{"formula": "Hf6GaSb2", "sg": "No. 189", "xc": "ML-r²SCAN", "Fermi-level density of states g(EF) in the presence of SOC [per eV per atom]": 0.261}